Estimated by a model fitted to DFT

{"compound": "SiC", "space_group": "F-43m", "system": "W_C-V_C pair in the -1 charge state, 3C", "method": "estimated r2SCAN", "activation energy for migration [eV]": 4.41}
{"compound": "o-hafnium oxide", "space_group": "No. 29", "system": "Zr-on-Hf substitution neighboring a vanadium interstitial defect", "method": "surrogate HSE06", "remark": "shallow levels aren't counted", "trap level Et − Ev (+1/+2) [eV]": 3.26}
{"compound": "monoclinic ZrO2", "space_group": "P21/c", "system": "In on Zr's site next to interstitial Cl", "method": "surrogate HSE06", "binding energy associated with In_Zr(-1) + Cl_i(+1) → In_Zr–Cl_i(0) [eV]": 0.64}
{"compound": "bixbyite In2O3", "system": "interstitial fluorine next to a Li_i interstitial", "method": "surrogate HSE06", "Fermi-level-dependent binding energy at the host's own trapped hole's level [eV]": 0.13}
{"compound": "α-Al2O3", "system": "Br(O) diffusing via V(O) in charge state -1", "method": "estimated HSE06", "hopping barrier for long-range diffusion [eV]": 5.29}
{"compound": "w-AlN", "system": "substitutional Si on the Al site with As substituting for N as its nearest neighbour", "method": "ML-predicted HSE06", "remark": "shallow levels aren't counted", "transition level for +1/-1 relative to the VBM [eV]": 5.07}
{"compound": "quartz-type GeO2", "system": "P on Ge's site next to Ta on Ge's site", "method": "estimated HSE06", "remark": "shallow levels aren't counted", "transition level above valence band (+2/+1) [eV]": 4.28}
{"compound": "cubic GaAs", "system": "B on Ga's site next to Mo on Ga's site", "method": "estimated HSE06", "pair binding energy (B_Ga(0) + Mo_Ga(-1) → B_Ga–Mo_Ga(-1)) [eV]": 0.05}